Predictions of a model fitted to DFT for possibly hypothetical materials (not calculations).

Q: What does ML-r2SCAN+rVV10 give for orthorhombic indium monosulfide (010) grown on cubic cesium auride (110)?
A: The shortest distance across the interface is 2.7 Å.

Q: What does ML-r2SCAN+rVV10 give for marcasite-type copper diselenide (010) grown on cubic gallium arsenide (110)?
A: The shortest distance across the interface is 2.4 Å.

Q: What does ML-r2SCAN+rVV10 give for orthorhombic lanthanum indate (100) grown on orthorhombic strontium pyroniobate (010)?
A: The shortest distance across the interface is 2.3 Å.

Q: What does ML-r2SCAN+rVV10 give for cubic gallium arsenide (110) grown on rock-salt holmium monosulfide (100)?
A: The shortest distance across the interface is 2.8 Å.

Q: What does ML-r2SCAN+rVV10 give for R-3m PtTe(0001) on Pmc21 AlGaN2(100) [wurtzite (11-20)], fit 2?
A: The shortest distance across the interface is 2.8 Å.

Q: What does ML-r2SCAN+rVV10 give for Fm-3m PbSe(111) on Cmc21 Si2N2O(100)?
A: The shortest distance across the interface is 2.3 Å.

Task: estimate the ML-r2SCAN+rVV10 result for bcc potassium(110) grown on hexagonal Hf5Al3N(10-11).
Answer: shortest distance across the interface 3.2 Å

Task: estimate the ML-r2SCAN+rVV10 result for tetragonal platinum(II) sulfide (101) grown on tetragonal titanium trialuminide (001).
Answer: shortest distance across the interface 2.3 Å

Task: estimate the ML-r2SCAN+rVV10 result for monoclinic Ta6S(10-1) grown on tetragonal Cu2ZnSiTe4(001).
Answer: shortest distance across the interface 2.5 Å

Task: estimate the ML-r2SCAN+rVV10 result for rhombohedral Ti8C5(0001) grown on tetragonal cadmium tin arsenide (100).
Answer: shortest distance across the interface 2.5 Å

Task: estimate the ML-r2SCAN+rVV10 result for zinc-blende beryllium telluride (110) grown on cubic strontium fluoride (110), coincidence cell 2.
Answer: shortest distance across the interface 1.5 Å

Q: What does ML-r2SCAN+rVV10 give for 1:2 ordered perovskite barium magnesium niobate (11-20) grown on rock-salt magnesium oxide (100)?
A: The shortest distance across the interface is 2.0 Å.

Q: What does ML-r2SCAN+rVV10 give for tetragonal dinickel boride (110) grown on columbite magnesium niobate (100)?
A: The shortest distance across the interface is 2.0 Å.

Q: What does ML-r2SCAN+rVV10 give for rhombohedral indium monoselenide (0001) grown on trigonal silica(01-11)?
A: The shortest distance across the interface is 2.3 Å.

Q: What does ML-r2SCAN+rVV10 give for orthorhombic Ti9Se2(010) grown on orthorhombic CsS(011)?
A: The shortest distance across the interface is 2.4 Å.

Task: estimate the ML-r2SCAN+rVV10 result for P2/c InNbO4(010) on Pm-3m Cu3Au(111).
Answer: shortest distance across the interface 2.1 Å

Task: estimate the ML-r2SCAN+rVV10 result for body-centered tetragonal indium(101) grown on trigonal tin diselenide (0001).
Answer: shortest distance across the interface 2.8 Å

Q: What does ML-r2SCAN+rVV10 give for tetragonal strontium tungstate (101) grown on β-YSF(0001)?
A: The shortest distance across the interface is 2.2 Å.

Q: What does ML-r2SCAN+rVV10 give for δ-NbN(100) grown on tetragonal TiAlN2(001) [rock salt (100)], coincidence cell 2?
A: The shortest distance across the interface is 2.0 Å.

Q: What does ML-r2SCAN+rVV10 give for fcc cobalt(100) grown on cubic zinc sulfide (110)?
A: The shortest distance across the interface is 2.3 Å.

Q: What does ML-r2SCAN+rVV10 give for P-4m2 InGaAs2(100) [zincblende (110)] on P21/c NdSe2(100)?
A: The shortest distance across the interface is 2.7 Å.

Task: estimate the ML-r2SCAN+rVV10 result for Fd-3m Ge(111) on F-43m GaSb(100).
Answer: shortest distance across the interface 2.5 Å

Q: What does ML-r2SCAN+rVV10 give for hexagonal tantalum disulfide (0001) grown on cubic calcium oxide (100)?
A: The shortest distance across the interface is 3.1 Å.

Q: What does ML-r2SCAN+rVV10 give for α-Pt2Si(101) grown on cubic aluminum arsenide (110)?
A: The shortest distance across the interface is 2.4 Å.